Predictions of a model fitted to DFT (not calculations)

With ML-r2SCAN+rVV10, we obtain for the Y₂BiO₂(001) [I4/mmm]/Cu₂CdSiTe₄(001) [I4̄2m] interface (remark: this method failed a lab check) a work of separation (WoS) of 1.86 J/m2.
With ML-r2SCAN+rVV10, we obtain for tetragonal B₂La₆Mg₂N₄Si (P4mm, tetragonal) an estimated energy gap of 0.00 eV.
With ML-r2SCAN+rVV10, we obtain for Mo3Sb (P4/nmm) an E_form of 0.02 eV per atom.
With ML-r2SCAN with HSE06's shift, we obtain for non-crystalline Nb₀.₉₅Hf₀.₀₅O₂.₄₇₅ (remark: a learned potential made the glass; this method failed a lab check) an estimated Tauc band gap of 4.15 eV.
With ML-r2SCAN, we obtain for monoclinic Mo₄Nb₅Ta₂ (C2/m, monoclinic) an E_form of -0.08 eV per atom.
With ML-r2SCAN, we obtain for amorphous Al38Hf29Ti19Si14 oxide (remark: a learned potential made the glass) a static dielectric constant ε_0 of 13.0.
With ML-r2SCAN+rVV10 with HSE06 band edges, we obtain for the In_Zn defect in monoclinic MgTe₃Zn₂ (Cc, monoclinic) (growth conditions giving the lowest defect formation energy) (remark: further charges may be stable) a defect formation enthalpy with the Fermi energy at midgap of 0.40 eV.
Calculations on Hf3N4 (Pnma) with ML-r2SCAN yield a clamped-ion dielectric permittivity ε(∞) of 8.9.
Calculations on non-crystalline Al₀.₃₈La₀.₃₅Si₀.₂₇O₁.₆₃₅ with an ML model of a learned potential yield a ρ of 4.14 g cm⁻³.
Calculations on monoclinic BiFe₂K₃O₆ (P2₁, monoclinic) with ML-HSE06 yield an estimated energy gap of 4.01 eV.
With ML-r2SCAN+rVV10 on a learned potential's paths, we obtain for sulfur vacancy hopping in trigonal GeS₇Sb₄ (P3̄m1, trigonal) (ion charge: -2, path: the easiest) an E_m of 0.79 eV.
With ML-r2SCAN, we obtain for tetragonal Ir₄NiSi₅ (P4/mmm, tetragonal) a modulus of rigidity of 83 GPa.
With ML-r2SCAN+rVV10, we obtain for Pnnm CuSe2(010) on P63/mmc Be(10-11), fit 3 (remark: this method failed a lab check) a work of separation (WoS) of 1.70 J/m2.
Calculations on the Ni₃Ti/a-ZrO₂ interface with ML-r2SCAN (remark: a learned potential made the glass) yield an ideal work of separation with unrelaxed surfaces of 2.80 J/m2.
Calculations on triclinic AsO₁₀PRbTe₂Tl (P1̄, triclinic) with ML-HSE06 yield an estimated energy gap of 4.56 eV.
Calculations on trigonal Cr₃MnSnV (P3m1, trigonal) with ML-r2SCAN yield a bulk modulus K of 93 GPa.
Calculations on hexagonal GeIrY (P6̄2m, hexagonal) with ML-r2SCAN yield an estimated energy gap of 0.00 eV.
Calculations on orthorhombic BaHfTe₃ (Pnma, orthorhombic) with ML-r2SCAN yield an estimated energy gap of 0.21 eV.
With ML-DD-RSH-CAM, we obtain for the O_Cl defect in cubic MgCl₂ (magnesium chloride) (Fm3̄m, cubic) (remark: further charges may be stable) an acceptor ionization energy (0/1-) of 3.49 eV.
With ML-r2SCAN, we obtain for tetragonal Ru₃V₂Zr (P4/mmm, tetragonal) an estimated energy gap of 0.00 eV.
With an ML model of the study of a defect (r2SCAN, against HSE06's band edges), we obtain for the Cl_S defect in orthorhombic InS (indium monosulfide) (Pnnm, orthorhombic) (remark: further charges may be stable) an E_f(defect) at E_F = (E_V + E_C)/2 for the most favorable chemical potentials of 0.11 eV.
Calculations on gallium interstitial migration in hexagonal GaN₂V₃ (P6₃/mmc, hexagonal) (path: the easiest) with ML-r2SCAN on a learned potential's paths yield an E_m of 0.32 eV.
With ML-r2SCAN+rVV10, we obtain for monolayer GaTe/Sc(0001) a work of separation without relaxation of 2.90 J/m2.
With ML-HSE06, we obtain for orthorhombic LaVO₄ (lanthanum vanadate) (Cmc2₁, orthorhombic) an E_form of -3.04 eV per atom.